V₂N₅ (RT): ML-estimated m_e* = 1.52 m₀